Provenance: each value below was estimated by a machine-learned model emulating the named method, and none was calculated or measured. Some random noise has been added.

For the selenium–nitrogen complex (Se_O–N_O) in m-HfO₂, the binding energy of the complex (isolated defects minus complex) for neutral defects at the ML-predicted HSE06 hybrid DFT level of theory is -0.06 eV.
ML-predicted HSE06 hybrid DFT total neutral-cluster binding energy for the Ge2Sn2V cluster in Si-I: 2.8 eV.
The ML-predicted HSE06 hybrid DFT number for the defect binding energy (pair and separate parts all uncharged, positive means bound) of the nearest-neighbour pair of Si occupying one W site and a vacancy on the Se sublattice in 1L-WSe$_{2}$ is about 1.60 eV.
Question: For the complex formed by a substitutional Ta impurity and N at an interstitial site in silicon-I, what is the E_bind for neutral defects (> 0 is attractive) in ML-predicted HSE06 hybrid DFT? Answer: 2.7 eV.
Note that the ML-predicted r2SCAN+rVV10 relaxed film-substrate work of separation for a film of Al (111) on MoSi$_{2}$ (101) with 4.9e14 Cl atoms per square centimetre at the interface (remark: this method has passed no lab check, and failed one on pairs that react) is 0.80 J/m².
[ML-predicted HSE06 hybrid DFT] The binding energy (positive if they attract) (between neutral defects) for Ni$_\text{i}$–W$_\text{Ge}$ in zincblende Si$_{0.5}$Ge$_{0.5}$ (F$\bar{4}$3m, atomically ordered alloy) is 2.7 eV.
With ML-predicted HSE06 hybrid DFT, the E$_{bind}$ (neutral defects, energy cost of separating the pair) for the Pd$_{Sn}$–S$_{i}$ complex in rutile O$_2$Sn is 2.4 eV.
Estimated association energy (isolated defects minus complex) for neutral defects for a vacancy–Li defect pair (Vac_Te–Li_Zn) in cubic ZnTe (F4̄3m, No. 216) (ML-predicted HSE06 hybrid DFT): 2.0 eV.
For the binding energy of the complex (energy released on pairing) for neutral defects for W_i–Ca_B in zinc blende BAs, the ML-predicted HSE06 hybrid DFT value is 3.09 eV.
The ML-predicted HSE06 hybrid DFT number for the complex binding energy for neutral defects (energy cost of separating the pair) of vanadium in an interstitial position next to Fe in an interstitial position in cubic Y2O3 (Ia-3) is 1.22 eV.
The ML-predicted HSE06 hybrid DFT E$_b$ (neutral defects, positive if bound) for interstitial B next to interstitial F in rutile TiO2 (P42/mnm) is 3.8 eV.
Next is Pt$_{3}$Sn (111) on CaF$_{2}$ (111) with 3.4 atoms of Cl per square nanometre between them (remark: not checked against measurements), where ML-predicted r2SCAN meta-GGA puts the work of separation (relaxed separated slabs minus the joined interface, per unit area, with the impurity on its preferred side) at about 0.1 J/m².
With ML-predicted r2SCAN meta-GGA, the interface segregation energy for As occupying one Si site where Sr$_{5}$Ge$_{3}$ meets Si (110) (remark: an idealized interface) is -1.5 eV.
With the ML-predicted r2SCAN meta-GGA functional, the interfacial segregation energy for interstitial C at an interface site in the Sc$_{0.8}$Y$_{0.2}$O$_{1.5}$/Si (001) stack (remark: an idealized interface; a learned potential made the glass) works out to -1.8 eV.
ML-predicted HSE06 hybrid DFT puts the binding energy Eb for neutral defects (positive = bound) for a complex of substitutional niobium on the zirconium site and the boron interstitial (Nb_{Zr}–B_{i}) in monoclinic zirconium(IV) oxide at 0.1 eV.
Next is the Tl (0001)/TaC (001) junction incorporating 8.1 atoms/nm² of Cl (remark: this method has passed no lab check, and failed one on pairs that react), where ML-predicted r2SCAN+rVV10 puts the relaxed work of adhesion at 0.7 J/m².
